# Neural-network predictions for materials that may not exist

amorphous Ta60Al36Si4 oxide
functional: ML-r2SCAN+rVV10
remark: a learned potential made the glass
density: 6.19 g cm⁻³

Cu6Ge4Mo2O15 (space group C2)
functional: ML-DFT (r2SCAN)
hole effective mass: 8.1 m_0

GaAs/GaAs1−xPx (x = 0.1875) (substrate: InP(001))
functional: ML-HSE06 + spin-orbit coupling
remark: this method failed a lab check
E_v(GaAs) - E_v(GaAs0.8125P0.1875): 0.03 eV

Cu2CdV (space group Fm-3m), (211) surface
functional: ML-r2SCAN+rVV10
work function: 4.28 eV